Estimated by a model fitted to DFT

m-HfO₂, Zr(Hf)-Na(Hf) pair by ML-estimated hybrid DFT (HSE06) => association energy (Na(Hf)⁰ + Zr(Hf)⁰ ⇌ (Na(Hf)-Zr(Hf))⁰, positive = bound) 0 eV
anatase (TiO₂), Sn(Ti)-Si(O) pair by ML-estimated hybrid DFT (HSE06) (remark: shallow levels aren't counted) => (6+/4+) transition level above the valence band 2.26 eV
sphalerite-type CdTe, Kᵢ-Ga(Te) pair by ML-predicted hybrid DFT (HSE06) (remark: shallow levels aren't counted) => (2+/1+) double donor level below the conduction band 1.41 eV
bixbyite Y₂O₃, Liᵢ-V(O) pair by ML-predicted hybrid DFT (HSE06) (remark: shallow levels aren't counted) => (3+/2+) triple donor level above the valence band 2.82 eV
2H-MoS₂ (P6₃/mmc), Mn(Mo)-C(S) pair by ML-predicted hybrid DFT (HSE06) => association energy (C(S)⁰ + Mn(Mo)¹⁺ ⇌ (C(S)-Mn(Mo))¹⁺, positive = bound) 0.26 eV
HfSiO₄ (I4₁/amd), Niᵢ diffusion, zircon-type, charge state +1 by estimated DFT (r2SCAN) => migration barrier 0.48 eV
4H-SiC (P6₃mc), Ti(Si)-Cl(C) pair by ML-estimated hybrid DFT (HSE06) => association energy (Cl(C)¹⁺ + Ti(Si)⁰ ⇌ (Cl(C)-Ti(Si))¹⁺, positive = bound) 1.56 eV
HfZrO₄ (Pc), Sc(Hf)-In(Hf) pair, ordered alloy by surrogate hybrid DFT (HSE06) => association energy (In(Hf)¹⁻ + Sc(Hf)¹⁻ ⇌ (In(Hf)-Sc(Hf))²⁻, positive = bound) -0.13 eV
baddeleyite (ZrO₂), Se(O)-Cl(O) pair by ML-predicted hybrid DFT (HSE06) => association energy (neutral defects, positive = bound) 0.41 eV
corundum (Al₂O₃), Zr(Al)-Y(Al) pair by ML-estimated hybrid DFT (HSE06) (remark: shallow levels aren't counted) => (1+/0) donor level above the valence band 5.96 eV
InGaZnO₄ (P2/m), Nb(Zn)-Ca(Zn) pair, ordered alloy by ML-estimated hybrid DFT (HSE06) (remark: shallow levels aren't counted) => (2+/1+) double donor level above the valence band 2.65 eV
zinc-blende GaAs (F4̄3m), N(As)-Mo(Ga) pair by surrogate hybrid DFT (HSE06) => association energy (neutral defects, positive = bound) 0.45 eV